Values estimated by a neural network for possibly hypothetical materials.

We ran ML-HSE06 on Mg on In's site in In2S3 (P61) (remark: further charges may be stable) and found that its transition level above valence band (0/-1) is 0.60 eV. When Li on Cd's site in CdGaSbSe (R3m) is calculated with ML-HSE06 (remark: further charges may be stable), the transition level above valence band (0/-1) is 0.02 eV. When an oxygen self-interstitial in monoclinic Sr₂TeO₃ (P2₁/c) is calculated with ML-DD-RSH-CAM (remark: further charges may be stable), the transition level above valence band (0/-1) is 2.19 eV. We ran ML-HSE06 on a nitrogen atom occupying an oxygen lattice site in baghdadite (Ca₃ZrSi₂O₉) (remark: further charges may be stable) and found that its transition level above valence band (0/-1) is 2.14 eV. We ran ML-HSE06 on a nickel atom occupying a gallium lattice site in rhombohedral HgGa₄P₄Se (R3m) (remark: further charges may be stable) and found that its transition level above valence band (0/-1) is 0.13 eV. We ran ML-r2SCAN with HSE06 band edges on a magnesium atom occupying a dysprosium lattice site in A-type dysprosium(III) oxide (remark: further charges may be stable; 4f levels left out) and found that its transition level above valence band (0/-1) is 0.91 eV. We ran ML-r2SCAN+rVV10 with HSE06 band edges on a lithium atom occupying a cadmium lattice site in tetragonal AgCd₂GaSe₄ (I-42m) (remark: further charges may be stable) and found that its transition level above valence band (0/-1) is 0.08 eV. We ran ML-r2SCAN+rVV10 with HSE06 band edges on a nitrogen atom occupying a tellurium lattice site in monoclinic Zn₃Te₂Se (Cc) (remark: further charges may be stable) and found that its transition level above valence band (0/-1) is 0.04 eV. When a fluorine vacancy defect in rhombohedral sodium hexafluoroantimonate(V) (R-3) is calculated with ML-DD-RSH-CAM (remark: further charges may be stable), the transition level above valence band (0/-1) is 9.34 eV. We ran ML-HSE06 on a sulfur-on-rubidium antisite defect in monoclinic Rb₂Li₂Ti₂SiS₈ (P2₁) (remark: further charges may be stable) and found that its transition level above valence band (0/-1) is 1.18 eV. When a boron atom occupying a silicon lattice site in tetragonal magnesium silicon phosphide (I-42d) is calculated with ML-r2SCAN with HSE06 band edges (remark: further charges may be stable), the transition level above valence band (0/-1) is 0.37 eV. When a silver vacancy defect in monoclinic Fr₂Ag₄S₃ (C2/m) is calculated with ML-HSE06 (remark: further charges may be stable), the transition level above valence band (0/-1) is 0.06 eV. When an antimony atom occupying an oxygen lattice site in triclinic Sr₄Hf₃SnO₁₂ (P-1) is calculated with ML-HSE06 (remark: further charges may be stable), the transition level above valence band (0/-1) is 3.65 eV. We ran ML-HSE06 on interstitial O in BaAl2O4 (P63) (remark: further charges may be stable) and found that its transition level above valence band (0/-1) is 2.63 eV. When Na on Ra's site in RaNiF6 (R-3m) is calculated with ML-r2SCAN with HSE06 band edges (remark: further charges may be stable), the transition level above valence band (0/-1) is 1.27 eV. We ran ML-HSE06 on Ag vacancy in Ag2BeSnS4 (I-4) (remark: further charges may be stable) and found that its transition level above valence band (0/-1) is 0.11 eV. When Co on P's site in CoP3 (Im-3) is calculated with ML-HSE06 (remark: further charges may be stable), the transition level above valence band (0/-1) is 0.05 eV. We ran ML-r2SCAN with HSE06 band edges on a cobalt atom occupying an aluminum lattice site in cubic aluminium phosphide (F-43m) (remark: further charges may be stable) and found that its transition level above valence band (0/-1) is 0.93 eV. When N on Se's site in SiSeS (C2/m) is calculated with ML-DD-RSH-CAM (remark: further charges may be stable), the transition level above valence band (0/-1) is 1.67 eV. We ran ML-r2SCAN+rVV10 with HSE06 band edges on Pt on K's site in K3LiZr3S8 (R-3m) (remark: further charges may be stable) and found that its transition level above valence band (0/-1) is 1.44 eV. When an oxygen vacancy defect in orthorhombic NiHf₂O₅ (Cmcm) is calculated with ML-r2SCAN with HSE06 band edges (remark: further charges may be stable), the transition level above valence band (0/-1) is 4.11 eV. When a selenium vacancy defect in orthorhombic ScInSe₃ (Fddd) is calculated with ML-r2SCAN with HSE06 band edges (remark: further charges may be stable), the transition level above valence band (0/-1) is 1.43 eV. We ran ML-HSE06 on Al on Si's site in RuSi (P213) (remark: further charges may be stable) and found that its transition level above valence band (0/-1) is 0.01 eV. We ran ML-HSE06 on a lithium vacancy defect in triclinic Li₂SbSe₃ (P-1) (remark: further charges may be stable) and found that its transition level above valence band (0/-1) is 0.52 eV.